Read every value below as a machine-learned estimate of what the stated method would give, not as a calculation or measurement. Some random noise has been added.

Turning to a pair made of a Cd atom occupying a Si lattice site and a vacancy on the Si sublattice in β-silicon nitride (P6_3/m), the estimated hybrid DFT (HSE06) binding energy (positive if they attract) (between neutral defects) amounts to 4.0 eV.
We consider Bi(0001) bonded to Al-ended V2AlC(0001) with 2.6 Cr atoms per square nanometre in between (remark: not checked against measurements), for which the estimated DFT (r2SCAN) relaxed separation work is 0.9 J/m^2.
Applied to the Cu(111)/corundum-type Al2O3(11-20) boundary decorated with 2.8e14 Cl atoms per square centimetre (remark: not checked against measurements), estimated DFT (r2SCAN) gives the relaxed interfacial work of separation as 0.16 J/m^2.
For a system consisting of a Bi–Co defect pair (BiZn–CoZn) in cubic ZnS, the estimated hybrid DFT (HSE06) binding energy (positive if they attract) (between neutral defects) is about 1.8 eV.
Entry for Ga(010) in contact with TiSi(001) across an interface containing 1.56 ML of Cl (remark: this method has passed no lab check, and failed one on pairs that react): estimated r2SCAN+rVV10 relaxed separation work (lower of the values for leaving the impurity on the film or on the substrate) = 0.6 J/m^2.
This section concerns Re(0001) on MgWO4(-111) with 0.42 ML of Mg between them (remark: not checked against measurements), whose relaxed separation work in estimated DFT (r2SCAN) is 1.11 J/m^2.
The estimated r2SCAN+rVV10 number for the relaxed separation energy per unit area of RuAl(110)/NbB(111) with Cl impurities at 1.3e15 cm⁻² between film and substrate (remark: this method has passed no lab check, and failed one on pairs that react) is 1.3 J/m^2.
Next is an interface between Hf5Ge3 (Mn5Si3 type) and Si(001) containing S occupying one Si site (remark: an idealized interface), where estimated DFT (r2SCAN) puts the segregation energy at about -2.79 eV.
In the case of a single N interstitial at the interface of Pt2Ge on Si(001) (remark: an idealized interface), the bulk-to-interface segregation energy from estimated DFT (r2SCAN) is -1.9 eV.
